Estimates, from a fitted model

compound | ML-estimated thermal conductivity k [W/(m K)]
LaAl0.6Sc0.4O3: 4.4
Se0.15Te0.85: 1.3
Zn0.12Cd0.88Te: 2.5
K8Hg3I14: 0.43
ordered Sn0.75Ge0.25O2: 35
YKTe2O8: 2.9
Ag8SiSe6: 0.25
LuScO3: 3.3
half-Heusler ZrNiSi: 9
NbNiS5: 3.2
YNbS4: 1.8
Sr(GaSi)2 (P-3m1): 6.7
Pb0.84Sn0.16S: 0.76
K2Li3I3HgCl4: 0.42
Eu0.6La1.4O: 7.1
VFeSb0.96N0.04 (No. 216): 11